Surrogate-model predictions for possibly hypothetical materials (not simulated directly)

We ran ML-r2SCAN on rhombohedral B6RuN12 (R-3) and found that its effective mass of electrons is 3.8 mₑ.
When rhombohedral Ta7Ga8CoSn7S38 (R3m) is calculated with ML-r2SCAN+rVV10, the effective mass of electrons is 2.26 mₑ.
We ran ML-r2SCAN+rVV10 on orthorhombic Ba2SmInTe5 (Cmc21) and found that its effective mass of electrons is 0.260 mₑ.
When tetragonal SrCaZn6Sn2N8 (P4/nmm) is calculated with ML-r2SCAN, the effective mass of electrons is 0.161 mₑ.